Estimates, from a fitted model

Columns: ML-estimated formation enthalpy [eV/at.]; ML-estimated polycrystalline shear modulus [gigapascals]; ML-estimated point of fusion [kelvins]
Ir₀.₆₂Ge₀.₃₈O₂ (P4₂/mnm): -1.20, 100, 1601
Re₂Cr₂O₁₃: -1.51, 15.7, 648
Lu₆MgMnC₉N₂₀: -0.79, 39.8, 1495
Cs₂O₁₀S₃: -1.79, 7.9, 616
InMo₃: 0.04, 104, 2049
SnH4N2O: -0.44, 18.5, 674
osmium tetrachloride (OsCl₄): -0.57, 8.1, 473
KNaPbF₆: -2.52, 11.5, 835
Cd2P6: -0.15, 27.4, 1083
yttrium oxycyanamide (Y₂O₂(CN₂)): -2.37, 31.3, 2065
Ga₃Bi: -0.01, 18.8, 450
Cu₂Au: -0.07, 43.2, 1236
Fe₃Se: -0.09, 36.2, 1191
TbHf₃P₇O₂₅: -3.04, 44.9, 1662
K₃TeI₅: -1.07, 5.1, 668
Zr0.98Cd0.02O2: -3.78, 90, 2672
Al2Se: -0.50, 30.1, 1218
LaTa₃Rh₂O₁₂: -2.62, 76, 1845
silver metaborate (AgBO₂): -1.70, 18.6, 1048
aluminum vanadate (AlVO₄) (Fm-3m): -2.80, 73, 1602
niobium dinitride (NbN₂): -0.73, 198, 2021
B₃.₇₉₉₈Ga₀.₄₂₂₂C: -0.08, 162, 2275
Hg₃RuBr₉: -0.55, 6.5, 545
MgCu₀.₅Mn₅.₅Sn₆: -0.09, 43.8, 1094
cadmium nitride (Cd₃N₂) (Ia-3): 0.26, 41.0, 1183
LaAl5Fe2: -0.39, 61, 1478
Cr₂SeO₆: -1.67, 102, 1557
EuB2: -0.45, 83, 2227
Li₂Si₆O₁₃: -3.06, 50, 1464
PN₂: -0.05, 130, 1128
Te3H9O6N5: -0.32, 8.4, 431
HfAl₀.₇₆Zn₂.₂₄: -0.38, 66, 1415